Machine-learning estimates for possibly hypothetical materials (not first-principles results)

Q: What does ML-r²SCAN give for Na2Pd9Cu in P4/mmm?
A: The formation energy per atom is -0.04 eV per atom.

Q: What does ML-r²SCAN give for orthorhombic Cu$_2$AuSn in Ama2?
A: The formation energy per atom is 0.02 eV per atom.

Q: What does ML-HSE give for the (120) face of orthorhombic CuScO$_2$ (copper scandium oxide) in Pna2$_1$ (from the bulk band edges)?
A: The ionization potential is 5.26 eV.

Q: What does ML-HSE give for amorphous As32Ge15Ga21S32 (remark: a learned potential made the glass)?
A: The predicted bandgap without tail states is 2.03 eV.

Q: What does ML-r2SCAN+rVV10 with HSE06 band edges give for cubic MgPd(110) on a tetragonal Sr$_4$P$_2$O(110) substrate (remark: this method failed a lab check)?
A: The n-SBH is 0.92 eV.

Task: estimate the ML-r²SCAN result for crystalline PbC on a-Al$_2$O$_3$ (remark: a learned potential made the glass).
Answer: ideal work of separation with unrelaxed surfaces 0.60 J m-2

Q: What does ML-r2SCAN with HSE06's shift give for Ge–As–Te glass (52 at.% Ge, 26 at.% As and 22 at.% Te) (remark: a learned potential made the glass; this method failed a lab check)?
A: The predicted E$_g$ (Tauc) is 0.37 eV.

Q: What does ML-r2SCAN+rVV10 give for the (0001) face of trigonal CaMg$_5$Sb$_4$ in P-3m1?
A: The ionization potential is 4.07 eV.

Q: What does ML-r²SCAN give for HfTl6V6 in Immm?
A: The predicted band-gap energy is 0.00 eV.

Task: estimate the ML-r2SCAN+rVV10 with HSE06 band edges result for tetragonal ThSiO$_4$(100) on top of cubic PbS(100).
Answer: barrier height for holes going from ThSiO$_4$ to PbS -3.49 eV

Q: What does ML-HSE give for orthorhombic K$_2$MgTe$_2$ in Ibam?
A: The predicted band-gap energy is 3.24 eV.

Q: What does ML-r²SCAN give for Pd at infinite dilution in fcc copper?
A: The solution energy referenced to the solute's elemental chemical potential is -0.33 eV.

Q: What does ML-r²SCAN give for cubic LiLuNiSn in F-43m (remark: without LO-TO splitting)?
A: The highest phonon wavenumber at q = 0 (without LO–TO splitting) is 319 1/cm.

Q: What does ML-r2SCAN+rVV10 give for triclinic Ge$_{20}$H$_{12}$Br$_2$N$_2$ in P-1?
A: The m$_e$* is 0.44 m0.

Q: What does ML-r²SCAN give for the (001) face of orthorhombic LaAlSn in Immm?
A: The surface energy per unit area is 0.87 J m-2.

Q: What does ML-r²SCAN give for ZnTeZrO$_x$ glass (Zn:Te:Zr = 78:13:9) (remark: a learned potential made the glass)?
A: The ε(0) is 15.0.